amorphous In₂₇.₃Al₆.₆Si₅.₁O₆₁
functional: ML-r2SCAN+rVV10
remark: a learned potential made the glass
density: 5.8 g/cm³

amorphous Fe60B22Co13Ni5
functional: ML-r2SCAN meta-GGA
remark: a learned potential made the glass
density: 7.5 g/cm³

amorphous nickel-gold-cobalt-zirconium (42 at.% Ni, 25 at.% Au, 22 at.% Co and 11 at.% Zr)
functional: ML-r2SCAN meta-GGA
remark: a learned potential made the glass
density: 11.6 g/cm³

amorphous B₃₅.₁Si₁₀.₅O₁₆.₃N₃₈.₁
functional: ML-r2SCAN+rVV10
remark: a learned potential made the glass
density: 2.3 g/cm³